compound & symmetry & method & electronic permittivity \\
\hline
BaZn2(PO4)2·H2O & C2 & ML-DFT-HSE06 & 2.61 \\
InSiO3 & P-31m & ML-DFT-HSE06 & 3.42 \\
Ca2LaAgF8 & P4/mmm & ML-r2SCAN and HSE06 & 2.30 \\
Zn2Al3FeO8 & R-3m & ML-r2SCAN+U and HSE06 & 3.51 \\